Output of a DFT surrogate for possibly hypothetical materials (not first-principles results)

When CsGaSb2 (R-3, rhombohedral) is calculated with ML-r2SCAN+rVV10, the effective mass of holes in the c direction is 1.22 m₀.
We ran ML-DFT-r2SCAN on NaBa3Sc3Si6O20 (Ama2) and found that its effective mass of holes in the c direction is 7.2 m₀.
We ran ML-DFT-r2SCAN on Rb3(B12H12)Br (R-3m, rhombohedral) and found that its effective mass of holes in the c direction is 3.6 m₀.
We ran ML-r2SCAN+rVV10 on Cs3Sr2CaCl9 (P-3m1, trigonal) and found that its effective mass of holes in the c direction is 3.8 m₀.
When Pb2MnMoO6 (P21/c, monoclinic) is calculated with ML-r2SCAN+U, the effective mass of holes in the c direction is 2.29 m₀.
When CdTi2O5 (Pmmn) is calculated with ML-DFT-r2SCAN, the effective mass of holes in the c direction is 5.8 m₀.
When FrCsCdS2 (I-4m2) is calculated with ML-r2SCAN+rVV10, the effective mass of holes in the c direction is 1.87 m₀.
When Sr3(GaO3)2 (R-3c, rhombohedral) is calculated with ML-DFT-r2SCAN, the effective mass of holes in the c direction is 2.68 m₀.